Approximate values from a learned model for known or invented materials.

When CsSc2H2Br4Cl3 (space group P-1) is calculated with ML-r²SCAN+rVV10 shifted to the HSE06 gap, the predicted energy difference ΔE (absorption onset minus band gap) is 0.117 eV.
We ran ML-r²SCAN shifted to the HSE06 gap on Sr₄EuY₇Al₄O₂₄ (space group P1̄) and found that its predicted energy difference ΔE (absorption onset minus band gap) is 0.049 eV.
When Rb5NaPu2TeS6 (space group C2/m) is calculated with ML-r²SCAN+rVV10 shifted to the HSE06 gap, the predicted energy difference ΔE (absorption onset minus band gap) is 0.091 eV.
We ran ML-r²SCAN+rVV10 shifted to the HSE06 gap on alpha-Sb₂O₃ and found that its predicted energy difference ΔE (absorption onset minus band gap) is 0.157 eV.
We ran ML-r²SCAN+rVV10 shifted to the HSE06 gap on AgScSe₂ (space group P3̄m1) and found that its predicted energy difference ΔE (absorption onset minus band gap) is 0.723 eV.
When Ca₂AuSbO₆ (space group P2₁/m) is calculated with ML-r²SCAN shifted to the HSE06 gap, the predicted energy difference ΔE (absorption onset minus band gap) is 0.333 eV.
We ran ML-r²SCAN+rVV10 shifted to the HSE06 gap on Hf₂Ga₂SnS₈ (space group Imm2) and found that its predicted energy difference ΔE (absorption onset minus band gap) is 0.364 eV.
We ran ML-r²SCAN shifted to the HSE06 gap on CsEuW₂O₈ (space group P3̄m1) and found that its predicted energy difference ΔE (absorption onset minus band gap) is 0.068 eV.